According to ML-r2SCAN shifted to the HSE06 gap, GeGa4O7 in Pmn21 has an estimated absorption edge offset above Eg of 0.305 eV.
According to ML-r²SCAN, In3As2Al7 in R-3m has a Young's modulus E of 67 GPa.